Q: What does ML-r2SCAN+rVV10 with HSE06 band edges give for the CoAl(110)–β-NaFeO2-structured LiGaO₂(100) interface?
A: The Schottky barrier to the conduction band is 1.4 eV.

Q: What does ML-r2SCAN+rVV10 with HSE06 band edges give for In(101) on ZnAl2O4(001) (spinel structure)?
A: The Schottky barrier to the conduction band is 2.2 eV.

Q: What does ML-r2SCAN+rVV10 with HSE06 band edges give for the In(101)–β-YF3-structured YF₃(111) interface?
A: The Schottky barrier to the conduction band is 3.8 eV.

Task: estimate the ML-r2SCAN+rVV10 with HSE06 band edges result for the Mo(110)–rock salt-structured KBr(110) interface.
Answer: Schottky barrier to the conduction band 1.5 eV

Q: What does ML-r2SCAN+rVV10 with HSE06 band edges give for the CuZn(110)–rock salt-structured NaCl(001) interface?
A: The Schottky barrier to the conduction band is 3.4 eV.

Task: estimate the ML-r2SCAN+rVV10 with HSE06 band edges result for the Hf(0001)–rock salt-structured KBr(001) interface.
Answer: Schottky barrier to the conduction band 1.4 eV

Task: estimate the ML-r2SCAN+rVV10 with HSE06 band edges result for Ga(010) on LaAlO3(10−10) (rhombohedral perovskite structure).
Answer: Schottky barrier to the conduction band 1.7 eV

Task: estimate the ML-r2SCAN+rVV10 with HSE06 band edges result for the Ag(111)–spinel-structured MgAl₂O₄(001) interface.
Answer: Schottky barrier to the conduction band 3.3 eV

Q: What does ML-r2SCAN+rVV10 with HSE06 band edges give for the Re(0001)–wurtzite-structured ZnO(112̄0) interface?
A: The Schottky barrier to the conduction band is 0.0 eV.

Q: What does ML-r2SCAN+rVV10 with HSE06 band edges give for the Al₃Sc(111)–Hf-terminated orthorhombic perovskite-structured SrHfO₃(101) interface?
A: The Schottky barrier to the conduction band is 2.0 eV.

Q: What does ML-r2SCAN+rVV10 with HSE06 band edges give for Mg(0001) on Si3N4(0001) (α-silicon nitride structure)?
A: The Schottky barrier to the conduction band is 3.5 eV.

Q: What does ML-r2SCAN+rVV10 with HSE06 band edges give for the AgMg(110)–rhombohedral perovskite-structured LaAlO₃(112̄0) interface?
A: The Schottky barrier to the conduction band is 1.1 eV.